Estimates, from a fitted model

Each compound, then its ML-estimated bulk modulus B [GPa]
CoC5O2N3H5Br: 14
Mo3Gd7: 53
Mn0.8Fe0.2Se: 47
IrP3Sn2: 120
GdAs4HO12: 71
Al6S: 75
Sn2FeTm6: 67
Rh2Nb: 260
Pb2Mn3K3F13: 49
FeY: 72
InAsO4 (indium(III) arsenate): 90
RbEuFe4P4: 62
Mg0.34Fe0.66O: 150
Fe1.96Mn0.04O3: 210
Hf7Sr2O16: 180
Cu0.9Mg0.1SeO3 (Pnma, orthorhombic): 53
Sn4CoTiSr: 72
Fe0.25H0.75: 110
Er2Zr2O7: 170
LaGdO3: 130
Ba2SrTl2Cu2O8: 110
Pd9Mg7: 110
Ag0.95Na0.05Br: 36
BaPt0.09Ir0.91O3: 130
Li0.9118Na0.0282CoO2: 160
Ni3EuO4: 160
Ba2FeCrO6: 140
Ta6Sr3Ge4O26: 80
CsPd2: 57
Ni2C2: 220
BaCu2Si4.77Al4.23: 80
Mo0.67Nb0.33: 250